V (space group Im-3m), dilute Zr solute by ML-DFT (r2SCAN) -> heat of solution with respect to the pure elemental solute 1.18 eV
BaInO3Rb (space group Cmcm, no. 63) by ML-DFT (r2SCAN) -> effective mass of holes 2.91 m0
(0 0 1) Ba2NiO6Pt surface (space group P21/m, no. 11) by ML-r2SCAN+rVV10 -> ionization energy 4.13 eV
magnesium ultraphosphate (MgP4O11) (space group Cmce, no. 64), point defect P_O by an ML model of the study of a defect (r2SCAN, against HSE06's band edges) (remark: further charges may be stable) -> ΔE_f of the defect at midgap under optimal growth conditions for its formation 3.65 eV
In12GeO20 (space group P1), Cl on O's site by ML-hybrid DFT (HSE06) (remark: further charges may be stable) -> charge-state transition level (0/1+) referenced to the VBM 2.60 eV
monolayer phosphorene on Ru(11-20) by ML-r2SCAN+rVV10 with HSE06 band edges (remark: this method failed a lab check) -> n-type Schottky barrier 0.68 eV
amorphous arsenic-antimony-tellurium (29 at.% As, 11 at.% Sb and 60 at.% Te) by ML-r2SCAN+D3 (remark: a learned potential made the glass) -> formation energy 0.09 eV atom⁻¹
a-Si26B3.7P3.7O66.7 by ML-r2SCAN+rVV10 (remark: a learned potential made the glass) -> density (d) 2.20 g/cm3
BaCaGe (space group Pnma, no. 62) by ML-DFT (r2SCAN) -> direction-averaged phonon thermal conductivity of the isotopically pure crystal at 300 K from the Boltzmann transport equation with r2SCAN 1.54 W/m·K
Mg12Se23 (space group P3) by ML-hybrid DFT (HSE06) -> E_form -0.93 eV atom⁻¹
amorphous Ga49Zr35Y16 oxide by ML-r2SCAN with HSE06's shift (remark: a learned potential made the glass; this method failed a lab check) -> predicted E_Tauc 4.90 eV
Nb8O24Sn3Sr (space group C2, no. 5) by ML-DFT (r2SCAN) -> conduction-band effective mass 3.0 m0
InGaAs (93.75% In)–InAsP (87.5% P) heterointerface on InAs(001) by ML-HSE06+SOC (remark: this method failed a lab check) -> valence band offset ΔE_v (positive if lower in InAs0.125P0.875) 0.21 eV
Mo5Si2 (space group Cm, no. 8) by ML-DFT (r2SCAN) -> ρ(300 K) 50 μΩ-cm
(1 1 1) IrRh2 surface (space group I4/mcm, no. 140) by ML-DFT (r2SCAN) -> workfunction 5.16 eV
P-43m Cu3TaTe4 (110)/Fd-3m Ge (100) junction, fit 2 by ML-r2SCAN+rVV10 with HSE06 band edges -> valence band offset ΔE_v (positive if lower in Ge) -0.70 eV
amorphous gallium-germanium-sulfur (16 at.% Ga, 15 at.% Ge and 69 at.% S) by an ML model of a learned potential -> mass per unit volume 2.69 g/cm3
titanium(III) phosphide (TiP) (space group I41md, no. 109), Ti/P site exchange, charge: 0 by ML-DFT (r2SCAN) -> antisite pair formation energy (nearby sites) 6.82 eV
amorphous gallium-germanium-silicon-sulfur (10 at.% Ga, 28 at.% Ge, 9 at.% Si and 53 at.% S) by ML-hybrid DFT (HSE06) (remark: a learned potential made the glass) -> predicted band gap excluding tail states 2.35 eV
C6H4N2O4 (space group P2, no. 3), N/H site exchange, charge: 0 by ML-DFT (r2SCAN) -> antisite pair formation energy (nearby sites) 0.68 eV
BO3TlZn (space group P21, no. 4) by ML-DFT (r2SCAN) -> static dielectric constant κ 11.2
BiSnO (space group R-3m) by ML-hybrid DFT (HSE06) -> predicted band gap 0.00 eV
GaN covered by a-Al0.8Ho0.2O0.91N0.39 by ML-r2SCAN with hybrid band edges (remark: a learned potential made the glass; this method failed a lab check; 4f levels left out) -> conduction band discontinuity (barrier for electrons) 1.73 eV
indium orthophosphate (InPO4) (space group Pm, no. 6) by ML-hybrid DFT (HSE06) -> predicted band gap 4.62 eV
Au8Ga2Zn (space group P-1, no. 2) by ML-DFT (r2SCAN) -> bulk modulus B 120 GPa
GeN4Ti2 (space group Pmma, no. 51) by ML-hybrid DFT (HSE06) -> predicted band gap 0.08 eV
PdRh2Zn4 (space group I4/mmm, no. 139) by ML-DFT (r2SCAN) -> bulk modulus B 159 GPa
aluminum orthoniobate (AlNbO4) (space group P-1, no. 2), point defect H_i by ML-DD-RSH-CAM (remark: further charges may be stable) -> charge-state transition level (0/1+) referenced to the VBM 4.98 eV
Bi2C2Hf2In (space group P3m1, no. 156) by ML-r2SCAN+rVV10 -> predicted band gap 0.00 eV
N3O5Sc6Ti4 (space group F-43m, no. 216) by ML-r2SCAN, quasi-harmonic to first order -> mean linear thermal expansion coefficient at 300 K from r2SCAN 7.5 ppm/K
P4/mmm PdHg (101) contact to Fd-3m Ge (110) by ML-r2SCAN+rVV10 with HSE06 band edges (remark: this method failed a lab check) -> n-type Schottky barrier 0.66 eV
amorphous Ta65Zr20Si15 oxide by ML-DFT (r2SCAN) (remark: a learned potential made the glass) -> static dielectric constant ε_0 15.9